formula & space group & case & theory & result \\
\hline
O in Cu at 500 K & - & - & ML-r2SCAN & grain-boundary segregation free energy ΔG$_{seg}$ -0.87 eV \\
NH$_{4}$Sr(HSO$_{3}$)$_{2}$Cl & #62 & - & ML-r²SCAN+U & formation energy -1.39 eV per atom \\
Ag2CePuSe4 & P2/m & - & ML-r²SCAN+rVV10 & electron band mass 12.4 m_e \\
Ba2PbZrO6 & P21/c & (100) surface & ML-r2SCAN & ionization potential (IP) 5.74 eV \\
AmAg(SeO$_{3}$)$_{2}$ & #15 & - & ML-r²SCAN and HSE06 & static dielectric constant 9.9 \\
SnAs$_{2}$O$_{6}$ & #162 & (2-1-11) surface & ML-r2SCAN & ionization potential (IP) 6.55 eV \\
Rh$_{6}$CdAl$_{5}$ & #65 & neutral vacancy on the Al sublattice, Al-rich & ML-r2SCAN & defect formation enthalpy ΔH$_{f}$ 3.08 eV \\
Zn$_{2}$Fe$_{3}$PdF$_{14}$ & #31 & - & ML-HSE06 & ε$_{inf}$ 2.68 \\